Within ML-r²SCAN, SnRbClO6 (P6322) is found to have a predicted least direct gap slope with log volume of -2.65 eV.
Within ML-r2SCAN+U, MgGe2VO6 (P21/c) is found to have a predicted least direct gap slope with log volume of 0.72 eV.